ML estimates (not calculations):

| Formula | Symmetry | Method | Energy of the next conduction band above the lowest one [eV] |
|---|---|---|---|
| monoclinic Hf5In5P5Se18S12 | P21/c, monoclinic | ML-r²SCAN+rVV10 | 0.02 |
| orthorhombic Pt(AsO4)F | Pnma, orthorhombic | ML-r2SCAN | 0.06 |